# Estimates from a network trained on simulations for possibly hypothetical materials

We ran ML-r2SCAN+U shifted to the HSE06 gap on Mg1 N6 W2 in R-3 and found that its real part of the refractive index for E ∥ c at 589 nm is 3.3. When Cd3Bi2Te6 in R3 is calculated with ML-r2SCAN+rVV10 shifted to the HSE06 gap, the real part of the refractive index for E ∥ c at 589 nm is 4.6. When Hf5 Mg2 O12 in P1 is calculated with ML-r2SCAN shifted to the HSE06 gap, the real part of the refractive index for E ∥ c at 589 nm is 2.0. When Ba1 Cu1 Ge2 O6 in Pmn2_1 is calculated with ML-r2SCAN shifted to the HSE06 gap, the real part of the refractive index for E ∥ c at 589 nm is 1.8. We ran ML-r2SCAN+U shifted to the HSE06 gap on Na2BSNO9 in P21/m and found that its real part of the refractive index for E ∥ c at 589 nm is 1.6. When Cr3 F5 O2 in Immm is calculated with ML-r2SCAN+U shifted to the HSE06 gap, the real part of the refractive index for E ∥ c at 589 nm is 1.7. When Cr1 N3 Y1 in R3c is calculated with ML-r2SCAN shifted to the HSE06 gap, the real part of the refractive index for E ∥ c at 589 nm is 4.0. We ran ML-r2SCAN shifted to the HSE06 gap on potassium tellurate in Ama2 and found that its real part of the refractive index for E ∥ c at 589 nm is 1.7. We ran ML-r2SCAN shifted to the HSE06 gap + spin-orbit coupling on Ac3 Bi1 Se6 in P-1 and found that its real part of the refractive index for E ∥ c at 589 nm is 3.3. When Ra2CrTaO6 in P63/mmc is calculated with ML-r2SCAN+U shifted to the HSE06 gap, the real part of the refractive index for E ∥ c at 589 nm is 2.2. When Na3Be3Al2Ga2P3N4 in P1 is calculated with ML-r2SCAN shifted to the HSE06 gap, the real part of the refractive index for E ∥ c at 589 nm is 2.4. We ran ML-r2SCAN shifted to the HSE06 gap on Ga1 Mo1 N3 in Pmc2_1 and found that its real part of the refractive index for E ∥ c at 589 nm is 2.9. We ran ML-r2SCAN+rVV10 shifted to the HSE06 gap on Au2 Bi2 O1 S1 Te2 in R3m and found that its real part of the refractive index for E ∥ c at 589 nm is 4.6. We ran ML-r2SCAN+rVV10 shifted to the HSE06 gap on Cs1 Rb1 Se2 Tl2 in P-3m1 and found that its real part of the refractive index for E ∥ c at 589 nm is 2.9. When Rb2SnIBrCl2 in I4mm is calculated with ML-r2SCAN+rVV10 shifted to the HSE06 gap, the real part of the refractive index for E ∥ c at 589 nm is 2.1. When Be2 H8 K3 Na1 in P-3m1 is calculated with ML-r2SCAN shifted to the HSE06 gap, the real part of the refractive index for E ∥ c at 589 nm is 1.6. We ran ML-r2SCAN shifted to the HSE06 gap on FeSiCSe in Pca21 and found that its real part of the refractive index for E ∥ c at 589 nm is 3.7. When F8 Mg1 Mn8 Sb8 Sr7 in Cmm2 is calculated with ML-r2SCAN shifted to the HSE06 gap, the real part of the refractive index for E ∥ c at 589 nm is 3.3. When Li6Sr3V2O11 in Pmma is calculated with ML-r2SCAN shifted to the HSE06 gap, the real part of the refractive index for E ∥ c at 589 nm is 1.9. When AgRhSnS4 in C2/c is calculated with ML-r2SCAN shifted to the HSE06 gap, the real part of the refractive index for E ∥ c at 589 nm is 3.8. When Ca1 Ge1 Na2 S4 in I-42m is calculated with ML-r2SCAN shifted to the HSE06 gap, the real part of the refractive index for E ∥ c at 589 nm is 2.2. When K3 Nb2 O8 Y1 in P-3m1 is calculated with ML-r2SCAN shifted to the HSE06 gap, the real part of the refractive index for E ∥ c at 589 nm is 1.8. We ran ML-r2SCAN shifted to the HSE06 gap on F7 Na2 Ta1 in Pnma and found that its real part of the refractive index for E ∥ c at 589 nm is 1.5. We ran ML-r2SCAN+rVV10 shifted to the HSE06 gap on P4 Se9 Sr4 Zn1 in P-1 and found that its real part of the refractive index for E ∥ c at 589 nm is 2.7. When Fr2 Mn1 Np1 O6 in R3 is calculated with ML-r2SCAN shifted to the HSE06 gap, the real part of the refractive index for E ∥ c at 589 nm is 2.2. We ran ML-r2SCAN shifted to the HSE06 gap on Ca2IrH5 in I4mm and found that its real part of the refractive index for E ∥ c at 589 nm is 2.6. When Ca2 Mn2 O14 Re1 Ti4 in P2_1/c is calculated with ML-r2SCAN+U shifted to the HSE06 gap, the real part of the refractive index for E ∥ c at 589 nm is 2.6. When Sb1 Se6 Y3 in Pmmn is calculated with ML-r2SCAN+rVV10 shifted to the HSE06 gap, the real part of the refractive index for E ∥ c at 589 nm is 3.4. When Np1 O6 Pt1 Ra1 in P312 is calculated with ML-r2SCAN shifted to the HSE06 gap, the real part of the refractive index for E ∥ c at 589 nm is 2.0. We ran ML-r2SCAN shifted to the HSE06 gap on Ca1 K1 O4 P1 in Cmcm and found that its real part of the refractive index for E ∥ c at 589 nm is 1.6. We ran ML-r2SCAN+U shifted to the HSE06 gap on Bi1 O8 Rb1 Se3 in Pnma and found that its real part of the refractive index for E ∥ c at 589 nm is 1.9. When Ag1 Be3 Cd3 In5 S14 in P-1 is calculated with ML-r2SCAN shifted to the HSE06 gap, the real part of the refractive index for E ∥ c at 589 nm is 2.5.